Machine-learning estimates, not calculations

ML-HSE gives nickel in an interstitial position neighboring scandium replacing aluminum in α-aluminum(III) oxide [R3̄c] (remark: shallow levels aren't counted) a double acceptor level (−/2−) above Ev of 7.71 eV.
ML-estimated HSE predicts that potassium replacing hafnium neighboring cadmium replacing hafnium in monoclinic hafnium(IV) oxide (remark: shallow levels aren't counted) has a double acceptor level (−/2−) above Ev of 1.41 eV.
estimated HSE gives Fe on Cu's site next to Zn on Cu's site in Cu2O [Pn-3m] (remark: shallow levels aren't counted) a double donor level (2+/+) above Ev of 0.72 eV.
estimated HSE predicts that Mg on In's site next to interstitial Cr in InGaZnO4 [P2/m] (an ordered alloy) has a binding energy (> 0 is attractive) for neutral pair from neutral constituents of 3.08 eV.
ML-estimated HSE gives an oxygen interstitial neighboring a vacant zirconium site in ordered Hf₀.₅Zr₀.₅O₂ [Pc] (modeled as an ordered alloy) a binding energy (> 0 is attractive) for neutral pair from neutral constituents of 2.2 eV.
ML-HSE predicts that nitrogen in an interstitial position neighboring gallium replacing silicon in low quartz (silicon(IV) oxide) has a binding energy (> 0 is attractive) for (Ga(Si)–Nᵢ) (q = 0) formed from Ga(Si) (q = -1) + Nᵢ (q = +1) of 1.82 eV.
ML-estimated HSE gives rhenium replacing gallium neighboring hafnium replacing gallium in monoclinic gallium sesquioxide a binding energy (> 0 is attractive) for (Hf(Ga)–Re(Ga)) (q = +3) formed from Hf(Ga) (q = +1) + Re(Ga) (q = +2) of -0.66 eV.
ML-HSE predicts that selenium replacing nitrogen neighboring gallium replacing aluminum in wurtzite aluminium nitride [P6₃mc] (remark: shallow levels aren't counted) has a donor level (+/0) above Ev of 5.12 eV.
ML-estimated HSE predicts that cobalt in an interstitial position neighboring a vacant lanthanum site in hexagonal lanthanum sesquioxide [P3̄m1] (remark: shallow levels aren't counted) has a transition level (3−/4−) above Ev of 5.24 eV.
estimated r²SCAN gives Cl migration by the interstitial mechanism in HfSiO4 [I41/amd] (zircon-type, charge +3) a migration barrier of 1.21 eV.
ML-HSE gives Fe on Si's site next to O on N's site in beta-Si3N4 [P63/m] (remark: shallow levels aren't counted) an acceptor level (0/−) above Ev of 2.77 eV.
estimated r²SCAN gives diffusion of interstitial gold in indium monophosphide (InP) [F4̄3m] (zinc-blende, 1- charge state) a migration barrier of 0.73 eV.
ML-estimated HSE gives nickel in an interstitial position neighboring carbon replacing gallium in wurtzite gallium mononitride [P6₃mc] a binding energy (> 0 is attractive) for Fermi level in the middle of the gap of 1.12 eV.
ML-predicted HSE predicts that magnesium replacing carbon neighboring bromine replacing silicon in 4H-carborundum (remark: shallow levels aren't counted) has a donor level (+/0) above Ev of 1.7 eV.
ML-HSE predicts that tantalum replacing tungsten neighboring silver replacing tungsten in 2H-tungsten(IV) selenide has a binding energy (> 0 is attractive) for (Ag(W)–Ta(W)) (q = 0) formed from Ag(W) (q = +1) + Ta(W) (q = -1) of 0.53 eV.
ML-HSE gives lithium replacing boron neighboring calcium replacing boron in hexagonal boron nitride a binding energy (> 0 is attractive) for neutral pair from neutral constituents of 2.85 eV.